These calculated values have been blurred a little, so none is exact

Nitrogen replacing oxygen next to fluorine replacing oxygen in monoclinic indium gallium zinc oxide (P2/m) (an ordered alloy) was studied in approximate HSE, where its E(+/0) - E_VBM equals 1.13 eV.

Within approximate HSE, interstitial hydrogen next to carbon replacing nitrogen in hexagonal boron nitride (remark: C_N–H_i(-2) is lower with its parts further apart) is found to have an E(0/2-) - E_VBM of 4.78 eV.

Within approximate HSE, a vacant yttrium site next to zirconium replacing yttrium in cubic yttrium(III) oxide (Ia-3) (remark: at or just beyond a band edge in HSE06) is found to have an E(2-/3-) - E_VBM of 5.69 eV.

Within approximate HSE, nitrogen replacing oxygen next to magnesium replacing titanium in anatase titanium(IV) oxide is found to have an E(0/3-) - E_VBM of 2.32 eV.

Silicon at a substitutional site next to nitrogen at a substitutional site in diamond (carbon) was studied in approximate HSE, where its E(+/0) - E_VBM equals 3.07 eV.

B on Mg's site next to a vacancy of O in MgO (Fm-3m) was studied in approximate HSE (remark: B_Mg–v_O can rearrange into a lower defect), where its E(0/-) - E_VBM equals 5.7 eV.

Titanium replacing silicon next to chlorine replacing carbon in 4H-carborundum (P6_3mc) was studied in approximate HSE, where its E(3+/2+) - E_VBM equals 2.13 eV.

Titanium replacing gallium next to carbon replacing oxygen in β-gallia was studied in approximate HSE (remark: C_O–Ti_Ga(+6) has rearranged away from the named sites; C_O–Ti_Ga(+6) may not be converged; the host may rearrange around C_O–Ti_Ga(+5); C_O–Ti_Ga(+5) may not be converged; the host may rearrange around C_O–Ti_Ga(+6)), where its E(6+/5+) - E_VBM equals 1.22 eV.

Nitrogen replacing arsenic next to copper replacing gallium in zinc-blende gallium monoarsenide (F-43m) was studied in approximate HSE, where its E(-/2-) - E_VBM equals 0.11 eV.

Interstitial oxygen next to titanium replacing zirconium in baddeleyite (zirconium oxide) was studied in approximate HSE, where its E(2+/+) - E_VBM equals 1.13 eV.

Silicon replacing hafnium next to carbon replacing oxygen in m-hafnium dioxide was studied in approximate HSE, where its E(3+/2+) - E_VBM equals 2.72 eV.

Within approximate HSE, cadmium replacing gallium next to boron replacing gallium in wurtzite gallium mononitride (P6_3mc) is found to have an E(+/0) - E_VBM of -0.17 eV.

A vacant lanthanum site next to fluorine replacing oxygen in A-type lanthanum(III) oxide was studied in approximate HSE (remark: the host may rearrange around F_O–v_La(+1); the host may rearrange around F_O–v_La(0); F_O–v_La can rearrange into a lower defect), where its E(+/0) - E_VBM equals 1.41 eV.

Nitrogen replacing oxygen next to magnesium replacing scandium in cubic scandium(III) oxide was studied in approximate HSE, where its E(3+/2+) - E_VBM equals 1.54 eV.

Within approximate HSE, interstitial oxygen next to hafnium replacing silicon in alpha-quartz silicon(IV) oxide (P3_221) (remark: Hf_Si–O_i(+1) is lower with its parts further apart) is found to have an E(+/0) - E_VBM of 1.59 eV.

Within approximate HSE, tantalum replacing hafnium next to aluminum replacing hafnium in monoclinic hafnium zirconate (Pc) (an ordered alloy) is found to have an E(0/-) - E_VBM of 4.98 eV.

Within approximate HSE, C on N's site next to Ti on Si's site in β-Si3N4 (P63/m) is found to have an E(-/2-) - E_VBM of 5.52 eV.

Boron at a substitutional site next to boron at a substitutional site in c-elemental silicon was studied in approximate HSE, where its E(0/2-) - E_VBM equals 0.35 eV.

Within approximate HSE, Si on Al's site next to Zr on Al's site in wurtzite AlN (P63mc) is found to have an E(2+/+) - E_VBM of 4.28 eV.

Within approximate HSE, phosphorus replacing silicon next to aluminum replacing silicon in zircon-type hafnium(IV) silicate (remark: Al_Si–P_Si(-2) has rearranged away from the named sites) is found to have an E(0/2-) - E_VBM of 6.09 eV.

Within approximate HSE, nitrogen replacing oxygen next to fluorine replacing oxygen in zircon (ZrSiO4) is found to have an E(+/0) - E_VBM of 2.36 eV.

Within approximate HSE, indium replacing cadmium next to chlorine replacing tellurium in sphalerite-type cadmium(II) telluride is found to have an E(2+/0) - E_VBM of 0.71 eV.

Within approximate HSE, aluminum replacing germanium in rutile germanium oxide (P4_2/mnm) is found to have an E(0/-) - E_VBM of -0.18 eV.

Within approximate HSE, a vacant tungsten site next to phosphorus replacing selenium in 2H-tungsten(IV) selenide (remark: P_Se–v_W(+1) can rearrange into a lower defect; P_Se–v_W(0) can rearrange into a lower defect; P_Se–v_W can rearrange into a lower defect) is found to have an E(+/0) - E_VBM of -0.52 eV.

Within approximate HSE, interstitial fluorine next to antimony replacing silicon in zinc-blende SiGe (an ordered alloy) (remark: Sb_Si–F_i(+2) can rearrange into a lower defect; at or just beyond a band edge in HSE06) is found to have an E(2+/0) - E_VBM of -0.08 eV.

A vacant lanthanum site next to strontium replacing lanthanum in rhombohedral perovskite lanthanum aluminum oxide was studied in approximate HSE (remark: Sr_La–v_La(0) has rearranged away from the named sites; the host may rearrange around Sr_La–v_La(0); Sr_La–v_La(-2) has rearranged away from the named sites; the host may rearrange around Sr_La–v_La(-2)), where its E(0/2-) - E_VBM equals 1.12 eV.

Within approximate HSE, lanthanum replacing aluminum next to hafnium replacing aluminum in α-aluminium oxide (R-3c) is found to have an E(2+/+) - E_VBM of 0.78 eV.

Within approximate HSE, F vacancy in CaF2 (Fm-3m) is found to have an E(0/-) - E_VBM of 8.75 eV.

Gallium at a substitutional site next to aluminum at a substitutional site in diamond-cubic germanium was studied in approximate HSE (remark: Al_Ge–Ga_Ge(0) may not be converged; Al_Ge–Ga_Ge(-1) may not be converged), where its E(0/-) - E_VBM equals 0.08 eV.